Predictions of a model fitted to DFT

Calculations on a K(110)/VC(001) stack with ML-r2SCAN+rVV10 (remark: this method failed a lab check) yield a work of separation of 0.85 J/m². Calculations on NiAl(110) on ZnTiO3(10−14) (ilmenite structure) with ML-r2SCAN+rVV10 (remark: this method failed a lab check) yield a work of separation of 1.22 J/m². With ML-r2SCAN+rVV10, we obtain for a CoAl(110)/Ti-terminated Ti₂AlN(0001) stack (remark: this method failed a lab check) a work of separation of 4.96 J/m². Calculations on a Ba(110)/ZrSiO₄(101) stack with ML-r2SCAN+rVV10 (remark: this method failed a lab check) yield a work of separation of 1.46 J/m². With ML-r2SCAN+rVV10, we obtain for a Sn(100)/PtCoO₂(112̄0) stack (remark: this method failed a lab check) a work of separation of 1.75 J/m². With ML-r2SCAN+rVV10, we obtain for a Pt(111)/B-terminated AlB₂(101̄4) stack (remark: this method failed a lab check) a work of separation of 4.09 J/m². With ML-r2SCAN+rVV10, we obtain for a Ti(0001)/Re-terminated ReB₂(0001) stack (remark: this method failed a lab check) a work of separation of 5.70 J/m². Calculations on Sn(100) on GaPO4(01−12) (berlinite structure) with ML-r2SCAN+rVV10 (remark: this method failed a lab check) yield a work of separation of 0.50 J/m². With ML-r2SCAN+rVV10, we obtain for an Al(111)/HfC(110) stack (remark: this method failed a lab check) a work of separation of 3.82 J/m². With ML-r2SCAN+rVV10, we obtain for a TiAl(101)/PdCoO₂(011̄2) stack (remark: this method failed a lab check) a work of separation of 3.71 J/m². Calculations on a Sb(0001)/V₂O₅(001) stack with ML-r2SCAN+rVV10 (remark: this method failed a lab check) yield a work of separation of 0.41 J/m². With ML-r2SCAN+rVV10, we obtain for Zn(0001) on Al-ended Ti2AlN(0001) (211 MAX structure) (remark: this method failed a lab check) a work of separation of 1.67 J/m². With ML-r2SCAN+rVV10, we obtain for Tl(0001) on Ta-ended Ta2N(10−11) (ε-Fe2N structure) (remark: this method failed a lab check) a work of separation of 2.44 J/m². With ML-r2SCAN+rVV10, we obtain for a Pb(111)/SrHfO₃(001) stack (remark: this method failed a lab check) a work of separation of 0.59 J/m². Calculations on a Rh(111)/O-terminated PdCoO₂(0001) stack with ML-r2SCAN+rVV10 (remark: this method failed a lab check) yield a work of separation of 3.14 J/m². Calculations on Bi(0001) on Zr-ended ZrB2(0001) (aluminium diboride structure) with ML-r2SCAN+rVV10 (remark: this method failed a lab check) yield a work of separation of 1.79 J/m².